ML-r2SCAN+rVV10 with HSE06 band edges gives cubic Cu2O(111) deposited on hexagonal InN(11-20) a valence band step from InN to Cu2O of 0.47 eV.
ML-HSE06 with spin–orbit coupling gives the interface of InxGa1−xAs (x = 0.4375) with In0.3125Al0.6875As0.8125Sb0.1875, (001) orientation, at the in-plane lattice constant of InP (remark: this method failed a lab check) a conduction band step from In0.4375Ga0.5625As to In0.3125Al0.6875As0.8125Sb0.1875 of 0.78 eV.